Q: What does ML-r2SCAN+U give for orthorhombic LaV3O6 [P212121]?
A: The electron band mass is 14 m_e.

Q: What does ML-DFT (r2SCAN) give for monoclinic Ba4YHf3F23 [P21]?
A: The electron band mass is 6 m_e.

Task: estimate the ML-r2SCAN+rVV10 result for Hf2Zr2Sn5MoO17 [P-1].
Answer: electron band mass 2.0 m_e

Q: What does ML-r2SCAN+rVV10 give for monoclinic Rb3HClF [P21/m]?
A: The electron band mass is 0.7 m_e.